Learned estimates of DFT results for possibly hypothetical materials (not simulated directly).

| formula | method | work function of the film minus that of the substrate [eV] |
|---|---|---|
| Pnma Cr3C2(001) on Pm-3m TbZn(100), fit 3 | ML-r2SCAN+rVV10 | 0.92 |
| Fm-3m NdS (100)/Fm-3m HfN (100) junction | ML-r2SCAN+rVV10 | 0.15 |
| P42/mnm MoO2(100) on Im-3m W(111) | ML-r2SCAN+rVV10 | 2.03 |
| I41md TaP(001) on Fdd2 Y3Ge5(010) | ML-r2SCAN+rVV10 | 0.39 |